Rough figures, taken from calculations and perturbed at random.

The table lists the approximate dielectric-dependent hybrid + spin-orbit coupling CBO (second layer relative to the first layer) for the β-AlGaO3/β-Al0.5Ga1.5O3 heterojunction, coherently strained to (001)-oriented β-Ga2O3 as -0.27 eV.
Approximate dielectric-dependent hybrid + spin-orbit coupling CBO (second layer relative to the first layer) for the K0.5Ag0.5NbO3/La0.5Bi0.5GaO3 heterojunction, coherently strained to (001)-oriented La0.5Bi0.5GaO3 (remark: this method failed a lab check: barrier for electrons): about 1.63 eV.
The entry for the Hg0.5625Mg0.4375S/Hg0.3125Zn0.6875Se0.6875Te0.3125 heterojunction, coherently strained to (001)-oriented InP records the approximate HSE06 + spin-orbit coupling CBO (second layer relative to the first layer) as 0.17 eV.
For the CBO (second layer relative to the first layer) of β-Al0.5In0.25Ga1.25O3/β-Al0.75Ga1.25O3 on β-Ga2O3(−201), approximate dielectric-dependent hybrid + spin-orbit coupling yields about 0.40 eV.
Q: What is the approximate HSE06 + spin-orbit coupling CBO (second layer relative to the first layer) for the Ge/AlAs0.25P0.75 heterojunction, coherently strained to (110)-oriented Ge (remark: this method failed a lab check: barrier for electrons)? A: -0.12 eV.
Evaluating the CBO (second layer relative to the first layer) for the CdS0.25Te0.75/MgS0.125Te0.875 heterojunction, coherently strained to (110)-oriented Cd0.5Mg0.5Te with approximate HSE06 + spin-orbit coupling gives about 1.05 eV.
The CBO (second layer relative to the first layer) obtained with approximate HSE06 + spin-orbit coupling for the Si0.78125Ge0.21875/Si0.96875Ge0.03125 heterojunction, coherently strained to (001)-oriented Si is 0.16 eV.
Property: CBO (second layer relative to the first layer); system: the Ba0.5Sr0.5HfO3/PbHfO3 heterojunction, coherently strained to (001)-oriented PbHfO3 (remark: this method failed a lab check: barrier for electrons); approximate dielectric-dependent hybrid + spin-orbit coupling value: -1.2 eV.
This section concerns the Al0.6875Ga0.3125As0.5Sb0.5/In0.5625Al0.4375As heterojunction, coherently strained to (001)-oriented InP, whose CBO (second layer relative to the first layer) in approximate HSE06 + spin-orbit coupling is about -0.37 eV.
Next is the In0.625Al0.375As0.25P0.75/InP heterojunction, coherently strained to (110)-oriented InP, where approximate HSE06 + spin-orbit coupling puts the CBO (second layer relative to the first layer) at about -0.4 eV.
The short answer is that the approximate HSE06 + spin-orbit coupling CBO (second layer relative to the first layer) for In0.0625Al0.9375Sb/InAs0.875Sb0.125 on GaSb(001) is -1.43 eV.
Approximate HSE06 + spin-orbit coupling puts the CBO (second layer relative to the first layer) for In0.375Ga0.625P/In0.625Al0.375P on In0.4375Al0.5625P(001) at -0.20 eV.
